Estimates, from a fitted model

# ML-estimated bandgap [eV]
Cd0.475Zn0.025In2.25Ag0.25Te4 = 0.77
Cs2NaSbCl5.94F0.06 = 3.2
Hf2Zn3S7 = 2.0
orthorhombic Tl0.9Rb0.1SnI3 [Pnma] = 2.0
Dy2W2O7 = 0.40
In1.22Ga0.78MgSe4 = 2.5
BH2I2N = 3.7
Yb0.1Dy0.9NbO4 = 5.0
Bi3Br0.3Cl0.7O4 = 2.9
Ba0.4Sr0.6TaNO2 = 2.1
K3Nb2BSe11 = 1.6
Ag3.1Ba6Sn3.9S16 = 2.0
HgO2(SN)2 = 3.1
Zr0.23Ti0.77CoO3 = 2.1
In5Si0.12PC2.88 = 1.0
La0.6Al1.4O3 = 6.1